| Crystal | Space group | System | Functional | Remark | Result |
|---|---|---|---|---|---|
| SrYCuSeS2 | Cmcm | selenium vacancy, in the growth environment that most promotes this defect | ML-r2SCAN+rVV10 with HSE06 band edges | further charges may be stable | midgap formation energy 2.87 eV |
| Pt2CrTiO6 (010) | Cmmm | - | ML-r2SCAN | - | surface energy γ 1.20 J m⁻² |
| Sr5As2S2 (10-11) | R-3m | - | ML-r2SCAN | - | ionization potential (IP) 3.09 eV |
| InSe (0001) [P-6m2]/MgV2O6 (10-1) junction | - | - | ML-r2SCAN+rVV10 with HSE06 band edges | - | valence band offset ΔEv (positive if lower in the substrate) 2.97 eV |
| tantalum | Im-3m | isolated Ru impurity | ML-r2SCAN | - | solution energy relative to the elemental solute -1.34 eV |
| CuAuF6 | P21/c | - | ML-r2SCAN+rVV10 | without LO-TO splitting | ω_max(Γ) 545 cm-1 |
| Ag2MoO4 | Fddd | (130) surface, from the bulk band edges | ML-r2SCAN | - | ionization potential (IP) 6.25 eV |
| Ni2PtSi4 | R-3m | (11-20) surface | an ML model of the study of adsorption in HSE06 (starting from r2SCAN's structures) | - | HSE06 adsorption energy of CH3 0.08 eV |
| CaAl2 on diamond(001) | - | - | ML-r2SCAN | - | interfacial energy 3.76 J m⁻² |
| Y3ZnAg | Pmmm | - | ML-r2SCAN | - | plasma energy 2.71 eV |
| Sr10Zr3BeCdO18 | P2 | - | ML-r2SCAN | - | electron band mass 0.62 mₑ |
| Pr (0001)/Si (100) stack | - | - | ML-r2SCAN+rVV10 with HSE06 band edges | this method failed a lab check; 4f levels left out | electron Schottky barrier 0.41 eV |